Rough figures, taken from calculations and perturbed at random

Crystal & Symmetry & System & Functional & Remark & Result \\
\hline
diamond cubic Si & Fd-3m & Pt on Si's site next to interstitial H & approximate HSE06 & - & binding energy (positive if they attract) (Fermi level at mid-gap) 1.52 eV \\
zinc-blende gallium arsenide & F-43m & (N_{As}–Vac_{Ga}) defect complex & approximate HSE06 & v_Ga can rearrange into a lower defect & binding energy (positive if they attract) (Fermi level at the valence band's top) 0.52 eV \\
cubic diamond (carbon) & - & (N_{C}–Sn_{C}) defect complex & approximate HSE06 & - & binding energy (positive if they attract) (N_C(0) + Sn_C(0) → N_C–Sn_C(0)) 1.65 eV \\
α-Al2O3 & R-3c & Hf on Al's site next to Y on Al's site & approximate HSE06 & - & binding energy (positive if they attract) (Fermi level at the valence band's top) -0.16 eV \\
4H-silicon carbide & P6₃mc & (S_{C}–Vac_{C}) defect complex & approximate HSE06 & S_C–v_C(+4) may not be converged & binding energy (positive if they attract) (S_C(+2) + v_C(+2) → S_C–v_C(+4)) -1.27 eV \\
cubic indium phosphide & F-43m & (C_{P}–Vac_{In}) defect complex & approximate HSE06 & C_P–v_In(+3) can rearrange into a lower defect; C_P–v_In can rearrange into a lower defect; v_In(0) can rearrange into a lower defect; the host may rearrange around v_In(0); v_In can rearrange into a lower defect & binding energy (positive if they attract) (Fermi level at the valence band's top) 2.83 eV \\
wurtzite GaN & P63mc & Li on Ga's site next to a vacancy of N & approximate HSE06 & - & binding energy (positive if they attract) (Li_Ga(0) + v_N(+1) → Li_Ga–v_N(+1)) 2.9 eV \\
alpha-tin monoxide & P4/nmm & (K_{Sn}–Vac_{O}) defect complex & approximate HSE06 & - & binding energy (positive if they attract) (between neutral defects) 0.88 eV \\
hafnon (hafnium silicate) & - & (N_{O}–Vac_{O}) defect complex & approximate HSE06 & - & binding energy (positive if they attract) (N_O(0) + v_O(+2) → N_O–v_O(+2)) 0.38 eV \\
baddeleyite-type hafnium oxide & - & (Zr_{Hf}–Oᵢ) defect complex & approximate HSE06 & - & binding energy (positive if they attract) (Zr_Hf(0) + O_i(-2) → Zr_Hf–O_i(-2)) 0.56 eV \\
β-Si3N4 & P63/m & B on Si's site next to a vacancy of N & approximate HSE06 & B_Si–v_N(-4) can rearrange into a lower defect; the host may rearrange around B_Si–v_N(-4); B_Si–v_N(-4) may not be converged & binding energy (positive if they attract) (B_Si(-1) + v_N(-3) → B_Si–v_N(-4)) -1.5 eV \\
MgO & Fm-3m & Li on Mg's site next to a vacancy of Mg & approximate HSE06 & the host may rearrange around Li_Mg–v_Mg(+1) & binding energy (positive if they attract) (Fermi level at the valence band's top) 0.92 eV \\
beta-gallium oxide & - & (N_{O}–S_{O}) defect complex & approximate HSE06 & - & binding energy (positive if they attract) (Fermi level at mid-gap) 1.3 eV \\
ZrSiO4 & I41/amd & F on O's site next to P on Si's site & approximate HSE06 & - & binding energy (positive if they attract) (F_O(+1) + P_Si(+1) → F_O–P_Si(+2)) -1.28 eV \\
cubic Sc2O3 & Ia-3 & Al on Sc's site next to a vacancy of O & approximate HSE06 & - & binding energy (positive if they attract) (Fermi level at the conduction band's bottom) 0.13 eV \\
wurtzite aluminum nitride & - & (B_{Al}–Si_{Al}) defect complex & approximate HSE06 & - & binding energy (positive if they attract) (between neutral defects) 0.4 eV \\
2H-tungsten diselenide & - & (Mo_{W}–Vac_{Se}) defect complex & approximate HSE06 & - & binding energy (positive if they attract) (Mo_W(0) + v_Se(0) → Mo_W–v_Se(0)) -0.27 eV \\
quartz-type germanium dioxide & - & (F_{O}–Y_{Ge}) defect complex & approximate HSE06 & Y_Ge can rearrange into a lower defect & binding energy (positive if they attract) (F_O(-1) + Y_Ge(-1) → F_O–Y_Ge(-2)) 0.15 eV \\
diamond-cubic germanium & - & (Bi_{Ge}–Vac_{Ge}) defect complex & approximate HSE06 & - & binding energy (positive if they attract) (Bi_Ge(+1) + v_Ge(-2) → Bi_Ge–v_Ge(-1)) 1.56 eV \\
monoclinic ordered Hf₀.₅Zr₀.₅O₂ & Pc & (W_{Hf}–Vac_{Zr}) defect complex, atomically ordered alloy & approximate HSE06 & some electrons of W_Hf–v_Zr(-7) may be the host's own; W_Hf–v_Zr(-7) may not be converged; some electrons of W_Hf(-3) may be the host's own; v_Zr can rearrange into a lower defect; a level of W_Hf–v_Zr may be missing & binding energy (positive if they attract) (W_Hf(-3) + v_Zr(-4) → W_Hf–v_Zr(-7)) -1.09 eV \\
α-quartz silica & P3₂21 & (Mg_{Si}–P_{Si}) defect complex & approximate HSE06 & - & binding energy (positive if they attract) (Mg_Si(-1) + P_Si(+1) → Mg_Si–P_Si(0)) 1.54 eV \\
cubic boron arsenide & - & (As_{B}–As_{B}) defect complex & approximate HSE06 & - & binding energy (positive if they attract) (As_B(+1) + As_B(+1) → As_B–As_B(+2)) -0.53 eV \\
monoclinic zirconia & - & (Sc_{Zr}–Ti_{Zr}) defect complex & approximate HSE06 & - & binding energy (positive if they attract) (between neutral defects) -0.25 eV \\
sinoite (disilicon dinitride oxide) & - & (O_{N}–Vac_{N}) defect complex & approximate HSE06 & v_N can rearrange into a lower defect & binding energy (positive if they attract) (O_N(-1) + v_N(-1) → O_N–v_N(-2)) 0.92 eV \\
cubic gallium phosphide & - & (Te_{P}–Hᵢ) defect complex & approximate HSE06 & - & binding energy (positive if they attract) (between neutral defects) 2.7 eV \\
monoclinic IGZO & P2/m & (N_{O}–N_{O}) defect complex, atomically ordered alloy & approximate HSE06 & - & binding energy (positive if they attract) (N_O(-1) + N_O(0) → N_O–N_O(-1)) -0.06 eV \\
hexagonal lanthanum oxide & - & (Zr_{La}–Vac_{La}) defect complex & approximate HSE06 & the host may rearrange around Zr_La–v_La(0); a level of Zr_La(0) may be missing; the host may rearrange around v_La(0) & binding energy (positive if they attract) (between neutral defects) 3.84 eV \\
cubic yttrium oxide & Ia-3 & (Ge_{Y}–Oᵢ) defect complex & approximate HSE06 & - & binding energy (positive if they attract) (Ge_Y(-1) + O_i(-2) → Ge_Y–O_i(-3)) -0.17 eV \\
tetragonal strontium titanate & I4/mcm & (La_{Sr}–Vac_{Ti}) defect complex & approximate HSE06 & sensitive to the host's soft mode; the perfect host can distort, which the reference lacks; the host may rearrange around La_Sr–v_Ti(+1); La_Sr–v_Ti can rearrange into a lower defect; the host may rearrange around v_Ti(0); v_Ti can rearrange into a lower defect & binding energy (positive if they attract) (Fermi level at the host's own trapped hole's level) -0.08 eV \\
h-boron nitride & - & (C_{B}–C_{B}) defect complex & approximate HSE06 & - & binding energy (positive if they attract) (C_B(0) + C_B(0) → C_B–C_B(0)) 0.08 eV \\